ML estimates

formula, symmetry, case, method, remark, result
MoRh₂Sc₂, Cmmm, -, ML-r2SCAN, -, predicted band-gap energy 0.00 eV
Ba3SnSi2O8, C2, -, ML-HSE06, -, high-frequency dielectric constant ε∞ 3.36
BaHCl(001) on a Ba₃SiO₅(001) substrate, -, -, ML-r²SCAN+rVV10 with HSE06 band edges, -, band offset VBM(BaHCl) − VBM(Ba₃SiO₅) -1.62 eV
La₅Y₄Mg₅Ti₄In₄, P2/m, -, ML-r2SCAN, -, Drude plasma energy ħΩ_p 1.47 eV
R-3m Bi2Te3(0001) on P4/nmm ThOSe(001), -, -, ML-r²SCAN+rVV10 with HSE06 band edges, -, band offset VBM(Bi₂Te₃) − VBM(ThOSe) 0.64 eV
MgCdPN3, Pna21, (071) surface, ML-r2SCAN, -, ionisation energy 4.53 eV
MgAs4, P41212, C on As's site, ML-r²SCAN with HSE06 band edges, further charges may be stable, charge-state transition level (1-/0) referenced to the VBM 0.48 eV
non-crystalline As₀.₃₅Sb₀.₃₈Se₀.₂₇, -, -, ML-r²SCAN+D3, a learned potential made the glass, E_form -0.01 eV per atom
CoReCl₆, P3̄1c, -, ML-r²SCAN+rVV10, -, G 12.6 GPa
CsLaSiO₄, Pnma, -, ML-r2SCAN, -, low-frequency dielectric constant 12.5
Rb₂AuAs, Cmcm, -, ML-r²SCAN+rVV10, -, predicted band-gap energy 1.17 eV
InₓGa₁₋ₓAs (x = 0.1875)/GaP₁₋ₓSbₓ (x = 0.0625) interface grown on AlP(001), -, -, ML-HSE06 + SOC, this method failed a lab check, band offset CBM(GaP₀.₉₃₇₅Sb₀.₀₆₂₅) − CBM(In₀.₁₈₇₅Ga₀.₈₁₂₅As) 0.26 eV
Pt₂Te₃(0001) deposited on HfTe₂(0001), -, -, ML-r²SCAN+rVV10, this method failed a lab check, interface separation energy 0.32 J m-2
amorphous Sn42Al22Sb20Zr16 oxide, -, -, ML-r²SCAN+rVV10, a learned potential made the glass, Young's modulus 130 GPa
CuVO₃·H₂O, Pnma, F atom occupying an O lattice site (F_O), ML-r²SCAN+rVV10 with HSE06 band edges, further charges may be stable, charge-state transition level (0/1+) referenced to the VBM 1.33 eV
non-crystalline Zr₀.₄₅Hf₀.₁₄N₀.₁₉H₀.₂₂ (2.388 g/cm3), -, -, ML-r2SCAN, a learned potential made the glass, DC dielectric constant 17.1